| formula | space group | case | theory | remark | transition level above valence band (+1/0) [eV] |
|---|---|---|---|---|---|
| orthorhombic strontium hafnium sulfide (SrHfS₃) | Pnma | Fe-for-Hf substitution | ML-DD-RSH-CAM | further charges may be stable | 0.19 |
| orthorhombic TaRbB₂O₆ | Pmn2₁ | Rb self-interstitial | ML-r2SCAN with HSE06 band edges | further charges may be stable | 4.59 |
| Bi2Se2O | R3m | interstitial H | ML-DD-RSH-CAM | further charges may be stable | 1.17 |
| orthorhombic BiBaO₂I | Cmcm | vacancy on the O sublattice | ML-r2SCAN with HSE06 band edges | further charges may be stable | 2.06 |
| NdPS | Pnma | Br on S's site | ML-HSE06 | further charges may be stable; 4f levels left out | 0.72 |
| rhombohedral lithium metavanadate (LiVO₃) | R3̄ | H interstitial defect | ML-r2SCAN with HSE06 band edges | further charges may be stable | 2.87 |
| orthorhombic Hg₉Ni₇MgS₁₇ | Pna2₁ | S-on-Hg antisite | ML-HSE06 | further charges may be stable | 0.49 |
| rhombohedral Ac₃AsS₃ | R3c | S-on-Ac antisite | ML-r2SCAN with HSE06 band edges | further charges may be stable | 0.46 |
| YOF | R-3m | Zr on Y's site | ML-HSE06 | further charges may be stable | 5.62 |
| orthorhombic NaKTe | Pnma | F-for-Te substitution | ML-r2SCAN+rVV10 with HSE06 band edges | further charges may be stable | 2.16 |
| cubic germanium (Ge) | Fd3̄m | H interstitial defect | ML-r2SCAN with HSE06 band edges | further charges may be stable | 0.56 |
| Ba2Na2Al2As2S9 | P2/c | Na vacancy | ML-HSE06 | further charges may be stable | 0.32 |